Approximate values: calculated results with some random noise added.

Next is F$_{\mathrm{i}}$ diffusion in rutile germanium dioxide (-1 charge state), where approximate hybrid DFT (HSE06) puts the E$_m$ along [0 0 1] at 0.04 eV.
We report the approximate DFT (r2SCAN) migration barrier for 3D diffusion for diffusion of the W$_{\mathrm{Ta}}$-V$_{\mathrm{Ta}}$ complex in rock-salt tantalum carbide as about 4.59 eV.
In the case of diffusion of the Zn$_{\mathrm{Y}}$-V$_{\mathrm{Y}}$ complex in bixbyite yttrium oxide (-4 charge state) (remark: The guest and the vacancy have formal charges of one sign, so they may repel, and be kept together only by the definition), the migration barrier for 3D diffusion from approximate hybrid DFT (HSE06) is about 2.5 eV.
The E$_m$ along [0 1 0] for diffusion of the Hf$_{\mathrm{Ga}}$-V$_{\mathrm{Ga}}$ complex in β-gallium oxide (-2 charge state) (remark: r2SCAN's barrier changed by -0.35 eV from the smaller supercell to the larger, so it may not be converged in the cell's size), according to approximate hybrid DFT (HSE06), is 2.09 eV.
The approximate hybrid DFT (HSE06) result for the migration barrier for 3D diffusion of Ca$_{\mathrm{i}}$ diffusion in garnet YAG (+2 charge state) is 1.33 eV.
In approximate DFT (r2SCAN), the migration barrier for 3D diffusion associated with Mo$_{\mathrm{i}}$ diffusion in zinc-blende ZnSe (+1 charge state, unpaired electrons: 1) (remark: The search reached its limit of time before it had tried every likely hop, so a lower path is likelier than usual; If the spin changes on the way, to 3 unpaired electrons, the barrier in r2SCAN could be as low as 0.98 eV; If the spin changes on the way, to 5 unpaired electrons, the barrier in r2SCAN could be as low as 0.67 eV) is about 1.2 eV.
Approximate hybrid DFT (HSE06) | Au$_{\mathrm{i}}$ diffusion in fluorite-type calcium fluoride (-1 charge state) (remark: In r2SCAN a form with the displaced host atom further from the guest, or the host further rearranged, lies up to 0.6 eV below the lowest compact form; The lowest form's or the saddle's largest moves, in the smaller cell and then in HSE06, add up to over 0.8 Å, so HSE06's value is less sure) | ΔE$_m$ for migration in the (1 1 1) plane | about 0.1 eV
Checked the approximate hybrid DFT (HSE06) E$_m$ along [0 0 1] for Ga$_{\mathrm{i}}$ diffusion in zircon-type ZrSiO$_4$ (+1 charge state) and got about 0.23 eV.
Note that the approximate DFT (r2SCAN) ΔE$_m$ for migration in the (0 0 1) plane for C migration by the vacancy mechanism in TaN (P-6m2, WC-type, on N's site, paired with a vacancy of N) is 4.84 eV.
The approximate hybrid DFT (HSE06) prediction for the migration barrier for 3D diffusion of In$_{\mathrm{i}}$ diffusion in zinc-blende gallium phosphide (+1 charge state) is 1.07 eV.
